In0.1875Ga0.8125As0.5625P0.4375/AlGaAs (Al fraction 0.625) on a (001) GaAs substrate by ML-HSE06+SOC (remark: this method failed a lab check) => VBM of In0.1875Ga0.8125As0.5625P0.4375 relative to Al0.625Ga0.375As 0.2 eV
In0.8125Ga0.1875As/In0.1875Al0.8125As0.5625Sb0.4375 on AlAs0.1875Sb0.8125(110) by ML-HSE06+SOC (remark: this method failed a lab check) => VBM of In0.8125Ga0.1875As relative to In0.1875Al0.8125As0.5625Sb0.4375 0.0 eV
SiGe (Ge fraction 0.53125)/SiGe (Ge fraction 0.5) on a (110) Si0.25Ge0.75 substrate by ML-HSE06+SOC (remark: this method failed a lab check) => VBM of Si0.46875Ge0.53125 relative to Si0.5Ge0.5 0.0 eV
AlGaAs (Al fraction 0.8125)/AlAs0.625P0.25Sb0.125 on a (001) InP substrate by ML-HSE06+SOC (remark: this method failed a lab check) => VBM of Al0.8125Ga0.1875As relative to AlAs0.625P0.25Sb0.125 0.0 eV
SiGe (Ge fraction 0.65625)/SiGe (Ge fraction 0.96875) on a (001) Si0.5Ge0.5 substrate by ML-HSE06+SOC (remark: this method failed a lab check) => VBM of Si0.34375Ge0.65625 relative to Si0.03125Ge0.96875 -0.3 eV
In0.0625Al0.1875Ga0.75As/GaSb on a (001) GaSb substrate by ML-HSE06+SOC (remark: this method failed a lab check) => VBM of In0.0625Al0.1875Ga0.75As relative to GaSb -0.4 eV
In0.5Al0.1875Ga0.3125P/AlAsP (P fraction 0.6875) on a (110) In0.25Al0.0625Ga0.6875As substrate by ML-HSE06+SOC (remark: this method failed a lab check) => VBM of In0.5Al0.1875Ga0.3125P relative to AlAs0.3125P0.6875 0.2 eV
InAsP (P fraction 0.6875)/In0.1875Al0.8125As0.625Sb0.375 on a (001) AlP0.1875Sb0.8125 substrate by ML-HSE06+SOC (remark: this method failed a lab check) => VBM of InAs0.3125P0.6875 relative to In0.1875Al0.8125As0.625Sb0.375 -0.2 eV
In0.8125Ga0.1875As0.5P0.5/AlAsP (P fraction 0.875) on a (110) InP substrate by ML-HSE06+SOC (remark: this method failed a lab check) => VBM of In0.8125Ga0.1875As0.5P0.5 relative to AlAs0.125P0.875 0.4 eV
InGaAs (In fraction 0.5625)/Zn0.125Cd0.4375Mg0.4375S on a (001) GaAs substrate by ML-HSE06+SOC (remark: this method failed a lab check) => VBM of In0.5625Ga0.4375As relative to Zn0.125Cd0.4375Mg0.4375S 2.0 eV
In0.6875Al0.1875Ga0.125P/ZnS0.25Se0.75 on In0.875Ga0.125As(001) by ML-HSE06+SOC (remark: this method failed a lab check) => VBM of In0.6875Al0.1875Ga0.125P relative to ZnS0.25Se0.75 0.3 eV
GaAsP (P fraction 0.1875)/In0.1875Al0.0625Ga0.75As on a (001) GaAs substrate by ML-HSE06+SOC (remark: this method failed a lab check) => VBM of GaAs0.8125P0.1875 relative to In0.1875Al0.0625Ga0.75As -0.1 eV
In0.125Al0.6875Ga0.1875P/InAlAs (In fraction 0.0625) on a (001) In0.25Ga0.75P substrate by ML-HSE06+SOC (remark: this method failed a lab check) => VBM of In0.125Al0.6875Ga0.1875P relative to In0.0625Al0.9375As -0.5 eV
SiGe (Ge fraction 0.53125)/ZnCdS (Zn fraction 0.6875) on a (001) Si0.75Ge0.25 substrate by ML-HSE06+SOC (remark: this method failed a lab check) => VBM of Si0.46875Ge0.53125 relative to Zn0.6875Cd0.3125S 1.7 eV
Si/Si0.71875Ge0.28125 on Ge(110) by ML-HSE06+SOC (remark: this method failed a lab check) => VBM of Si relative to Si0.71875Ge0.28125 -0.1 eV
Si0.875Ge0.125/AlAs on GaAs(110) by ML-HSE06+SOC (remark: this method failed a lab check) => VBM of Si0.875Ge0.125 relative to AlAs 0.6 eV
InAs0.5625P0.4375/In0.3125Al0.6875As0.4375Sb0.5625 on GaSb(001) by ML-HSE06+SOC (remark: this method failed a lab check) => VBM of InAs0.5625P0.4375 relative to In0.3125Al0.6875As0.4375Sb0.5625 -0.2 eV
AlAsSb (Sb fraction 0.875)/InP on a (110) In0.36Ga0.64As substrate by ML-HSE06+SOC (remark: this method failed a lab check) => VBM of AlAs0.125Sb0.875 relative to InP 0.9 eV
ZnO/In0.125Al0.4375Ga0.4375N on a (0001) GaN substrate by ML-HSE06+SOC (remark: this method failed a lab check) => VBM of ZnO relative to In0.125Al0.4375Ga0.4375N 0.2 eV
GaAs/Si on a (110) Ge substrate by ML-HSE06+SOC (remark: this method failed a lab check) => VBM of GaAs relative to Si 0.1 eV
InAlN (In fraction 0.3125)/Mg0.375Cd0.25Zn0.375O on a (0001) Cd0.125Zn0.875O substrate by ML-HSE06+SOC (remark: this method failed a lab check) => VBM of In0.3125Al0.6875N relative to Mg0.375Cd0.25Zn0.375O 0.1 eV
InAs/InAlP (In fraction 0.75) on a (001) GaAs substrate by ML-HSE06+SOC (remark: this method failed a lab check) => VBM of InAs relative to In0.75Al0.25P 0.8 eV
GaAsP (P fraction 0.5625)/GaAs on a (001) AlP substrate by ML-HSE06+SOC (remark: this method failed a lab check) => VBM of GaAs0.4375P0.5625 relative to GaAs -0.4 eV
AlAs0.3125Sb0.6875/AlSb on InP(001) by ML-HSE06+SOC (remark: this method failed a lab check) => VBM of AlAs0.3125Sb0.6875 relative to AlSb -0.3 eV
Zn0.75Mg0.25S0.4375Se0.5625/Al0.375Ga0.625P on GaAs0.1875P0.8125(001) by ML-HSE06+SOC (remark: this method failed a lab check) => VBM of Zn0.75Mg0.25S0.4375Se0.5625 relative to Al0.375Ga0.625P -0.6 eV
GaP0.5Sb0.5/In0.1875Ga0.8125As on In0.3125Ga0.6875As(001) by ML-HSE06+SOC (remark: this method failed a lab check) => VBM of GaP0.5Sb0.5 relative to In0.1875Ga0.8125As 0.2 eV
Hg0.375Zn0.625S0.625Se0.375/ZnMgSe (Zn fraction 0.8125) on a (001) GaAs substrate by ML-HSE06+SOC (remark: this method failed a lab check) => VBM of Hg0.375Zn0.625S0.625Se0.375 relative to Zn0.8125Mg0.1875Se 0.1 eV
SiGe (Ge fraction 0.15625)/HgZnS (Hg fraction 0.3125) on a (001) Ge substrate by ML-HSE06+SOC (remark: this method failed a lab check) => VBM of Si0.84375Ge0.15625 relative to Hg0.3125Zn0.6875S 1.0 eV
Zn0.375Cd0.625S0.0625Se0.9375/GaAsSb (Sb fraction 0.4375) on a (001) GaSb substrate by ML-HSE06+SOC (remark: this method failed a lab check) => VBM of Zn0.375Cd0.625S0.0625Se0.9375 relative to GaAs0.5625Sb0.4375 -1.2 eV
In0.3125Ga0.6875As0.6875P0.3125/In0.125Al0.875As0.125Sb0.875 on a (001) GaSb substrate by ML-HSE06+SOC (remark: this method failed a lab check) => VBM of In0.3125Ga0.6875As0.6875P0.3125 relative to In0.125Al0.875As0.125Sb0.875 0.0 eV
Ge/In0.125Ga0.875As on InP(001) by ML-HSE06+SOC (remark: this method failed a lab check) => VBM of Ge relative to In0.125Ga0.875As 0.5 eV
In0.125Ga0.875As0.6875P0.3125/Al0.375Ga0.625As0.8125P0.125Sb0.0625 on a (110) GaAs substrate by ML-HSE06+SOC (remark: this method failed a lab check) => VBM of In0.125Ga0.875As0.6875P0.3125 relative to Al0.375Ga0.625As0.8125P0.125Sb0.0625 0.0 eV